Rough figures, taken from calculations and perturbed at random.

The value we adopt for the approximate r2SCAN transition level above valence band (-1/-2) of a calcium divacancy (VCa–VCa) in α-CaF$_2$ (remark: the host may rearrange around v_Ca–v_Ca(-1); the host may rearrange around v_Ca–v_Ca(-2)) is 1.3 eV.
For the transition level above valence band (+6/+4) of C at the O position (CO) in ordered Hf$_{0.5}$Zr$_{0.5}$O$_2$ (Pc, ordered alloy) (remark: the host may rearrange around C_O(+6); C_O(+6) may not be converged; the host may rearrange around C_O(+4)), approximate HSE06 yields about 2.4 eV.
As for the vacancy-Sr pair (VO–SrHf) in HfO$_2$ (hafnium oxide) (Pca2$_1$), the transition level above valence band (0/-1) with approximate PBE0 comes out at about 4.78 eV.
In this work, the transition level above valence band (+1/0) for the Mg-Al pair (MgC–AlC) in diamond (C) at the approximate HSE06 level is 1.03 eV.
System: the Cu-Al pair (CuZn–AlZn) in ZnO (zinc oxide); functional: approximate HSE06; transition level above valence band (+1/0): about 2.1 eV.
Within the approximate HSE06 approximation, the transition level above valence band (+1/0) for the B-Al pair (BC–AlSi) in zincblende SiC (remark: at or just beyond a band edge in HSE06) takes the value 0.2 eV.
The approximate r2SCAN value of the transition level above valence band (+2/+1) for the F-W pair (F$_{i}$–W$_{In}$) in InGaZnO$_4$ (indium gallium zinc oxide) (P2/m, ordered alloy) is about 1.33 eV.
The approximate r2SCAN functional places the transition level above valence band (+3/+2) for the N-N pair (NO–NO) in ordered Hf$_{0.5}$Zr$_{0.5}$O$_2$ (Pc, ordered alloy) at 1.24 eV.
System: Al on Si's site next to As on Si's site in alpha-quartz SiO2 (P3221); functional: approximate HSE06; transition level above valence band (+1/0): about 0.0 eV.
For the Cl-S pair (Cl$_{i}$–S$_{Si}$) in Si, approximate HSE06 gives the transition level above valence band (+1/0) as about 0.85 eV.
Going by approximate r2SCAN, the transition level above valence band (0/-1) for a C interstitial (C$_{i}$) in 4H-SiC should be about 1.6 eV.
Our approximate HSE06 estimate of the transition level above valence band (0/-1) for the Y-Si pair (YAl–SiAl) in AlN (aluminum nitride) is about 5.61 eV.
If approximate HSE06 is used for the Cl-Ca pair (ClO–CaGa) in monoclinic Ga$_2$O$_3$, the resulting transition level above valence band (+2/+1) is 0.11 eV.
Evaluating the transition level above valence band (-1/-2) for the B–vacancy pair (VC–BC) in diamond (C) with approximate r2SCAN gives 3.92 eV.
Entry for the Ca-C pair (CaAl–CAl) in sapphire (Al$_2$O$_3$) (remark: the host may rearrange around C_Al–Ca_Al(+2)): approximate PBE0 transition level above valence band (+2/+1) = 1.08 eV.
Checked the approximate PBE0 transition level above valence band (0/-2) for the N-La pair (NO–LaZr) in ordered Hf$_{0.5}$Zr$_{0.5}$O$_2$ (Pc, ordered alloy) and got about 3.14 eV.
Using approximate r2SCAN, we find that the transition level above valence band (+6/+4) for the Y-N pair (YZr–NO) in ordered Hf$_{0.5}$Zr$_{0.5}$O$_2$ (Pc, ordered alloy) (remark: the host may rearrange around N_O–Y_Zr(+6); N_O–Y_Zr(+6) may not be converged; the host may rearrange around N_O–Y_Zr(+4); N_O–Y_Zr(+4) may not be converged) is 0.01 eV.
[approximate HSE06] The transition level above valence band (0/-1) for In on Zn's site next to a vacancy of Zn in wurtzite ZnO (P63mc) is about 0.68 eV.
